These calculated values have been blurred a little, so none is exact

approximate hybrid DFT (HSE06) predicts that Te at the As position paired with a Ga antisite on the As site (Te(As)–Ga(As)) in zinc-blende gallium arsenide has a binding energy (positive if they attract) (Ga_As(0) + Te_As(+1) → Ga_As–Te_As(+1)) of 0.43 eV.

approximate hybrid DFT (HSE06) predicts that interstitial H paired with a Hf monovacancy (H(i)–V(Hf)) in monoclinic hafnium oxide (remark: v_Hf(-4) may not be converged) has a binding energy (positive if they attract) (v_Hf(-4) + H_i(+1) → v_Hf–H_i(-3)) of 2.31 eV.

approximate hybrid DFT (HSE06) predicts that the O self-interstitial paired with F at the O position (O(i)–F(O)) in α-alumina (R-3c, rhombohedral) (remark: the host may rearrange around F_O–O_i(+1)) has a binding energy (positive if they attract) (F_O(+1) + O_i(0) → F_O–O_i(+1)) of 0.55 eV.

approximate hybrid DFT (HSE06) predicts that a C monovacancy paired with N at the C position (V(C)–N(C)) in 4H-silicon carbide has a binding energy (positive if they attract) (N_C(+1) + v_C(+2) → N_C–v_C(+3)) of -0.85 eV.

approximate hybrid DFT (HSE06) predicts that Si at the Hf position paired with N at the O position (Si(Hf)–N(O)) in HZO (Pc, monoclinic) (ordered alloy structure) (remark: some electrons of Si_Hf(-2) may be the host's own) has a binding energy (positive if they attract) (Fermi level at the conduction band's bottom) of -0.35 eV.

approximate hybrid DFT (HSE06) predicts that Ge on Si's site next to interstitial Cu in alpha-quartz SiO2 (P3221) has a binding energy (positive if they attract) (between neutral defects) of 1.28 eV.

approximate hybrid DFT (HSE06) predicts that interstitial Fe paired with a Sn substitutional (Fe(i)–Sn(Si)) in diamond cubic silicon (Fd-3m, cubic) has a binding energy (positive if they attract) (Sn_Si(0) + Fe_i(+1) → Sn_Si–Fe_i(+1)) of -0.19 eV.

approximate hybrid DFT (HSE06) predicts that a C vacancy paired with a Mg substitutional (V(C)–Mg(C)) in diamond (carbon) has a binding energy (positive if they attract) (between neutral defects) of 8.65 eV.

approximate hybrid DFT (HSE06) predicts that N at the O position paired with Ca at the Zr position (N(O)–Ca(Zr)) in monoclinic zirconia (remark: the host may rearrange around Ca_Zr(0); the host may rearrange around N_O(+3)) has a binding energy (positive if they attract) (Ca_Zr(0) + N_O(+3) → Ca_Zr–N_O(+3)) of 2.63 eV.